Bi5O7Br [Cmce] by ML-r2SCAN+rVV10 => highest longitudinal phonon frequency at gamma 655 cm-1
CuW3S4 [P-1] by ML-r2SCAN (remark: probably metallic, and in good metals electrons carry most of the heat) => minimum lattice thermal conductivity 0.718 W/(m K)